CsNaTe in P4/nmm, substitutional palladium impurity at the sodium site (Pd(Na)), in the growth that favours it most; ML-r²SCAN+rVV10 with HSE06 band edges (remark: further charges may be stable); ΔH_f (E_F = E_VBM + E_g/2): 1.15 eV
spinel magnesium scandium sulfide, native sulfur interstitial (S(i)); ML-HSE06 (remark: further charges may be stable); (+/0) defect level above the top of the valence band: 0.46 eV
MgRe2P4(100) surface in Pnnm; ML-r2SCAN; VBM depth below vacuum: 3.20 eV
CaTe(100) [Fm-3m]/MgSe(100) [Fm-3m] heterojunction, lattice match 2; ML-r²SCAN+rVV10 with HSE06 band edges; valence band offset ΔE_v (positive if lower in MgSe): 0.72 eV
β-calcium, dilute limit of Sc doping; ML-r2SCAN; enthalpy of solution from the pure element: 0.87 eV
Ca16W17N34 in F-43m, Ca migration by the interstitial mechanism, path: the easiest; ML-r²SCAN on a learned potential's paths; migration barrier E_m: 1.38 eV
GeAs2O5 in Pbcn; ML-HSE06; ion-clamped dielectric constant: 3.79
Co2CrAl(110) surface in Fm-3m; ML-r2SCAN; surface energy per unit area: 2.55 J m-2